Estimated by a model fitted to DFT

surrogate HSE06 gives the Si-Y pair (Si(La)–Y(Al)) in rhombohedral lanthanum aluminate [R-3c] a binding energy (positive if they attract) (Si_La(+1) + Y_Al(+1) → Si_La–Y_Al(+2)) of 0.74 eV.
ML-predicted HSE06 predicts that the Sn-Fe pair (Sn(Ge)–Fe(i)) in germanium (Ge) has a binding energy (positive if they attract) (Fermi level at mid-gap) of 0.04 eV.
ML-predicted HSE06 predicts that a vacancy of Si next to interstitial Cr in diamond cubic Si [Fd-3m] has a binding energy (positive if they attract) (between neutral defects) of 2.87 eV.
estimated HSE06 gives the S-Sn pair (S(O)–Sn(Si)) in sinoite (disilicon dinitride oxide) a binding energy (positive if they attract) (between neutral defects) of 0.54 eV.